A fitted model's guesses.

ML-r2SCAN gives LiSr3IrO6 (lithium strontium iridium oxide) (R-3c) an effective mass of holes of 4.6 m₀. ML-r2SCAN gives Sc2S3 (scandium sulfide) (C2/m) a static dielectric constant κ of 21.1. ML-HSE06 + SOC gives the junction between ZnSe1−xTex (x = 0.5625) and Cd0.8125Mg0.1875S0.4375Se0.5625, strained to In0.25Al0.75Sb (001) (remark: this method failed a lab check) a valence band offset Ev(ZnSe0.4375Te0.5625) − Ev(Cd0.8125Mg0.1875S0.4375Se0.5625) of 0.84 eV. ML-r²SCAN+rVV10 predicts that BL AgCSeO3F3 (remark: this method failed a lab check) has an ideal work of separation of 0.191 J m⁻². ML-r²SCAN with HSE06's shift gives amorphous Mg51Si45Ti4 oxide (remark: a learned potential made the glass; this method failed a lab check) an estimated Tauc-plot optical bandgap of 4.80 eV. ML-r²SCAN and HSE06 predicts that LaY3(BO3)4 (R32) has a static dielectric constant κ of 13.1. ML-r²SCANh predicts that Hf6NbAgS3O12 (C2/c) has a clamped-ion dielectric permittivity ε(∞) of 5.11. ML-r²SCAN+rVV10 gives Pm-3m TbZn(111) on Pm-3m LuMg(100) (remark: this method failed a lab check) a work of separation W_sep of 2.56 J m⁻². ML-r2SCAN gives intermetallic Ba3Zn7Pt4 (C2/m) a plasma frequency of 3.38 eV. ML-HSE06 gives a Rh-site vacancy (V_Rh) in Rh2O3 (rhodium oxide) (Ia-3d) (remark: further charges may be stable) a (1+/0) defect level above the top of the valence band of 0.33 eV. ML-r²SCAN+rVV10 gives hexagonal Be(0001) on a rhombohedral CuInO2(01-12) substrate (remark: this method failed a lab check) a work of separation W_sep of 1.71 J m⁻². ML-r²SCAN with HSE06 band edges gives Br at the S position (Br_S) in RuPS (P21/c) (remark: further charges may be stable) a (1+/0) defect level above the top of the valence band of 0.72 eV. ML-r2SCAN gives HfF4 (hafnium fluoride) (P21/c) an effective mass of holes of 7.0 m₀. ML-r2SCAN predicts that Sr2La6Mg4Si2S19 (P3) (remark: without LO-TO splitting) has a highest phonon wavenumber at q = 0 (without LO–TO splitting) of 542 cm^-1. ML-r2SCAN predicts that CsTlZnSiTe4 (C2/c) has a mean κ_lat at 300 K with no phonon–isotope scattering (r2SCAN phonon BTE) of 0.240 W m⁻¹ K⁻¹. ML-r2SCAN gives InGe7F32 (I-43m) an estimated electronic band gap of 0.04 eV. ML-r2SCAN predicts that ScNiN2 (scandium nickel nitride) (P4/nmm) (remark: without LO-TO splitting) has a highest phonon wavenumber at q = 0 (without LO–TO splitting) of 817 cm^-1. ML-r2SCAN predicts that a dilute Sc solute in Ti (Fm-3m) has an enthalpy of solution from the pure element of 0.52 eV. ML-r²SCAN+rVV10 with HSE06 band edges gives the hexagonal VP(10-10)/chalcopyrite CuInTe2(001) contact (remark: this method failed a lab check) a barrier height ΦBn of 0.55 eV. ML-r²SCAN+rVV10 gives non-crystalline ZnMgSiGaOx (Zn:Mg:Si:Ga = 36:27:22:15) (remark: a learned potential made the glass) a tensile modulus of 96 GPa. ML-r²SCAN with HSE06 band edges gives Fe at the Mg position (Fe_Mg) in ordered Mg0.5Zn0.5S (Pmc21) (remark: further charges may be stable) a (0/1−) defect level above the top of the valence band of 3.61 eV. an ML model of the study of adsorption in HSE06 (starting from r²SCAN+rVV10's structures) gives a (100) slab of intermetallic CaNiGa3 (I4mm) a CO adsorption energy (HSE06) of -1.59 eV. ML-r²SCAN+rVV10 gives the ML α-In2Se3 (tetrahedral In down)/Al(100) interface a work per unit area to rigidly separate the interface of 0.29 J m⁻². ML-r2SCAN predicts that Bi9Sb2As6P (Pccn) has a mean linear CTE at 300 K of 13.7 10⁻⁶/K.